Ge0.09375Si0.90625/MgS on a (110) GaAs substrate by ML-HSE06 + spin-orbit coupling (remark: this method failed a lab check) -> E_c(second layer) - E_c(first layer) 0.7 eV